Values estimated by a neural network for real and hypothetical materials.

With ML-r2SCAN, we obtain for Mo5B12 (R-3m) a rigidity modulus of 236 GPa.

With ML-r2SCAN, we obtain for KV3O8 (potassium trivanadate) (#15) a r2SCAN-BTE orientationally averaged lattice thermal conductivity at 300 K in the isotopically pure limit of 1.8 W/(m·K).

Calculations on RuAgF4 (#140) with ML-r2SCAN and HSE06 yield a high-frequency dielectric constant of 3.2.

Calculations on N substituting for O in Ba4Hf3O10 (#139) with ML-HSE06 (remark: further charges may be stable) yield a transition level ε(1−/0) measured from the VBM of 2.0 eV.